Properties predicted by machine learning for materials that may not exist (not first-principles results):

ML-r2SCAN+U run on La₈Ni₄PtPb₃O₂₄ (space group P-1), neutral O vacancy (VO), O-rich finished: defect formation energy = 2.3 eV
ML-r²SCAN run on Na5SrLi2Se2Br5 (space group C2), neutral Br vacancy, Br-rich finished: defect formation energy = 4.4 eV
ML-r²SCAN run on Co₂₃Ge₆ (space group Fm-3m), neutral Co vacancy (VCo), Co-rich finished: defect formation energy = 0.3 eV
ML-r²SCAN run on ordered AlTiTa₀.₆₂₅Nb₀.₃₇₅O₆ (space group P1), neutral O vacancy (VO), O-rich finished: defect formation energy = 4.7 eV
ML-r²SCAN run on InTeO2 (space group R-3m), neutral O vacancy, O-rich finished: defect formation energy = 2.9 eV
ML-r²SCAN run on Th2Tc2C3 (space group C2/m), neutral C vacancy, C-rich finished: defect formation energy = 1.4 eV
ML-r²SCAN run on V₃CN₂ (space group P6₃/mmc), neutral N vacancy (Vac_{N}), N-rich finished: defect formation energy = 2.1 eV
ML-r²SCAN run on Hf₆GeCO₁₆ (space group P-43m), neutral C vacancy (VC), C-rich finished: defect formation energy = 7.2 eV
ML-r²SCAN run on Ba₁₂InAg₄Sb (space group Immm), neutral Ba vacancy (VBa), Ba-rich finished: defect formation energy = 0.8 eV
ML-r2SCAN+rVV10 run on CuZn₂InS₄ (space group I-42m), neutral Cu vacancy (VCu), Cu-rich finished: defect formation energy = 0.9 eV
ML-r²SCAN run on SiFe₃Pt₄ (space group P4/mmm), neutral Fe vacancy (VFe), Fe-rich finished: defect formation energy = 0.8 eV
ML-r²SCAN run on Sr₂PdCu₃ (space group Cm), neutral Cu vacancy (VCu), Cu-rich finished: defect formation energy = 0.3 eV
ML-r2SCAN+U run on double perovskite La₂MgTiO₆, neutral La vacancy (VLa), La-rich finished: defect formation energy = 13.2 eV
ML-r²SCAN run on Ca3Lu2Ge3O12 (space group Ia-3d), neutral O vacancy, O-rich finished: defect formation energy = 4.4 eV
ML-r2SCAN+U run on Ra₂U₂Nb₃V₃O₂₂ (space group Fd-3m), neutral O vacancy (Vac_{O}), O-rich finished: defect formation energy = 3.2 eV
ML-r²SCAN run on NbPd2 (space group I4/mmm), neutral Nb vacancy, Nb-rich finished: defect formation energy = 2.7 eV
ML-r2SCAN+U run on YCrSeO₆ (space group P-31c), neutral O vacancy (VO), O-rich finished: defect formation energy = 3.1 eV
ML-r²SCAN run on Mo₂ZnB₂ (space group I-4m2), neutral Zn vacancy (VZn), Zn-rich finished: defect formation energy = 0.8 eV
ML-r²SCAN run on AgCu₂Ge (space group I4₁/amd), neutral Cu vacancy (VCu), Cu-rich finished: defect formation energy = 0.3 eV
ML-r²SCAN run on Ba₂O (space group P4/nmm), neutral O vacancy (VO), O-rich finished: defect formation energy = 6.2 eV
ML-r²SCAN run on Sr2CrCo3Rh3O14 (space group P1), neutral O vacancy, O-rich finished: defect formation energy = 2.2 eV
ML-r²SCAN run on LuZnGaO₄ (space group P2/m), neutral Zn vacancy (VZn), Zn-rich finished: defect formation energy = 6.1 eV
ML-r²SCAN run on TiIrGe (space group Pnma), neutral Ti vacancy (VTi), Ti-rich finished: defect formation energy = 2.5 eV
ML-r²SCAN run on YUGaPt₃Au (space group P2/m), neutral Pt vacancy (VPt), Pt-rich finished: defect formation energy = 2.0 eV
ML-r²SCAN run on CdCu₈Ag₂Ge₂SeS₉ (space group Imm2), neutral Ag vacancy (VAg), Ag-rich finished: defect formation energy = 0.2 eV
ML-r²SCAN run on Ho₅Pt₂V₂ (space group Cmcm), neutral Pt vacancy (Vac_{Pt}), Pt-rich finished: defect formation energy = 3.6 eV
ML-r2SCAN+U run on SiMnO₃ (space group P-1), neutral O vacancy (VO), O-rich finished: defect formation energy = 5.6 eV
ML-r²SCAN run on ordered CaHf₀.₅Zr₀.₅O₃ (space group P2₁/c), neutral O vacancy (VO), O-rich finished: defect formation energy = 7.3 eV
ML-r²SCAN run on YPd2Ag9 (space group I41/amd), neutral Ag vacancy, Ag-rich finished: defect formation energy = 0.7 eV
ML-r²SCAN run on Hf₃SiO₈ (space group P-1), neutral O vacancy (VO), O-rich finished: defect formation energy = 6.1 eV
ML-r²SCAN run on TiFeP (space group Pnma), neutral P vacancy (VP), P-rich finished: defect formation energy = 3.9 eV
ML-r²SCAN run on V₅ZrN₄ (space group C2/m), neutral N vacancy (Vac_{N}), N-rich finished: defect formation energy = 3.0 eV